Surrogate-model predictions

I4/mcm Mo2B(001) on Pm-3m ThTe(110)
functional: ML-r2SCAN+rVV10
ideal work of separation: 2.93 J/m2

rhombohedral MoB$_{2}$(10$\bar{1}$1) on top of cubic LaSe(100)
functional: ML-r2SCAN+rVV10
ideal work of separation: 2.27 J/m2

bcc W(110) on top of hexagonal HfB$_{2}$(10$\bar{1}$1)
functional: ML-r2SCAN+rVV10
ideal work of separation: 4.88 J/m2

trigonal MgBr$_{2}$(0001) on top of orthorhombic TlI(001)
functional: ML-r2SCAN+rVV10
ideal work of separation: 0.19 J/m2

bcc Na(110) on top of B20 PdGa(100)
functional: ML-r2SCAN+rVV10
ideal work of separation: 1.4 J/m2

L21 Co$_{2}$FeAl(110) on top of rock-salt HgPo(110)
functional: ML-r2SCAN+rVV10
ideal work of separation: 2 J/m2

L12 VRh$_{3}$(110) on top of trigonal MgO$_{2}$H$_{2}$(0001)
functional: ML-r2SCAN+rVV10
remark: this method failed a lab check: work of separation
ideal work of separation: 0.72 J/m2

Be(0001)/C49-type HfSi$_{2}$(111) stack
functional: ML-r2SCAN+rVV10
remark: this method has passed no lab check, and failed one on pairs that react
ideal work of separation: 2.23 J/m2

antifluorite Rh$_{2}$P(110) on top of fcc Al(111)
functional: ML-r2SCAN+rVV10
ideal work of separation: 3.21 J/m2

hexagonal NbN(10$\bar{1}$1) on top of tetragonal TaO$_{2}$(101)
functional: ML-r2SCAN+rVV10
ideal work of separation: 3.05 J/m2

Pu2C3-type Y$_{2}$C$_{3}$(100) on top of rhombohedral NaInSe$_{2}$(10$\bar{1}$4)
functional: ML-r2SCAN+rVV10
remark: this method failed a lab check: work of separation
ideal work of separation: 1.55 J/m2

CsCl-type NdCd(100) on top of trigonal Ta$_{2}$C(10$\bar{1}$0)
functional: ML-r2SCAN+rVV10
ideal work of separation: 3.83 J/m2

δ-NbN(100) on top of CaCu5-type ThIr$_{5}$(10$\bar{1}$0)
functional: ML-r2SCAN+rVV10
ideal work of separation: 3.41 J/m2

monoclinic Nb$_{2}$Se(100) on top of rhombohedral GaF$_{3}$(10$\bar{1}$4)
functional: ML-r2SCAN+rVV10
remark: this method failed a lab check: work of separation
ideal work of separation: 1.26 J/m2

cubic Nb$_{3}$Ge(110) on top of TiO$_{2}$(101) (I4$_{1}$/amd)
functional: ML-r2SCAN+rVV10
remark: this method failed a lab check: work of separation
ideal work of separation: 2.41 J/m2

Tl(0001)/β-NaFeO2-type LiGaO$_{2}$(100) stack
functional: ML-r2SCAN+rVV10
remark: this method failed a lab check: a work of adhesion's change between two substrates
ideal work of separation: 0.95 J/m2

Au(111) on Li-ended LiAlO2(101) (γ-LiAlO2 structure)
functional: ML-r2SCAN+rVV10
remark: this method failed a lab check: a work of adhesion's change between two substrates
ideal work of separation: 0.55 J/m2

orthorhombic Zr$_{2}$Se(010) on top of hexagonal Sr(0001)
functional: ML-r2SCAN+rVV10
ideal work of separation: 1.52 J/m2

antifluorite Ir$_{2}$P(111) on top of monoclinic BiO$_{2}$(111)
functional: ML-r2SCAN+rVV10
remark: this method failed a lab check: work of separation
ideal work of separation: 2.65 J/m2

Pm-3m HfRu(111) on Pm-3m Fe4N(111)
functional: ML-r2SCAN+rVV10
ideal work of separation: 4.22 J/m2

Pnma Nb2C(011) on Pnnm CrB4(100)
functional: ML-r2SCAN+rVV10
ideal work of separation: 4.51 J/m2

bcc Nb(110) on top of cubic SrN$_{2}$O$_{6}$(110)
functional: ML-r2SCAN+rVV10
remark: this method failed a lab check: work of separation
ideal work of separation: 3.03 J/m2

cubic ThN(100) on top of orthorhombic BaSiN$_{2}$(010)
functional: ML-r2SCAN+rVV10
remark: this method failed a lab check: work of separation
ideal work of separation: 0.61 J/m2

rhombohedral ZnSnF$_{6}$(01$\bar{1}$2) on top of orthorhombic BiVO$_{4}$(010)
functional: ML-r2SCAN+rVV10
ideal work of separation: 0.74 J/m2

orthorhombic ScSi(111) on top of hexagonal MoC(11$\bar{2}$0)
functional: ML-r2SCAN+rVV10
ideal work of separation: 3.8 J/m2

Pm-3m Ni3Si(111) on P3121 GeO2(10-11)
functional: ML-r2SCAN+rVV10
remark: this method failed a lab check: work of separation
ideal work of separation: 1.96 J/m2

Ir(111)/rock salt-type LiCl(110) stack
functional: ML-r2SCAN+rVV10
remark: this method failed a lab check: a work of adhesion's change between two substrates
ideal work of separation: 0.63 J/m2

C2/m Pt3Si(110) on P63/mmc Ti3Al(10-10)
functional: ML-r2SCAN+rVV10
ideal work of separation: 5.14 J/m2

Pbam Ca2SnO4(010) on P63/mmc BaNiO3(10-10)
functional: ML-r2SCAN+rVV10
ideal work of separation: 1.68 J/m2

R3m InSe(0001) on Pbam Pb3O4(110)
functional: ML-r2SCAN+rVV10
ideal work of separation: 0.26 J/m2

Fm-3m NiSi2(111) on R-3m Bi(01-12)
functional: ML-r2SCAN+rVV10
ideal work of separation: 1 J/m2

trigonal Co$_{2}$AlSi$_{2}$(0001) on top of cubic TmAu(110)
functional: ML-r2SCAN+rVV10
ideal work of separation: 2.93 J/m2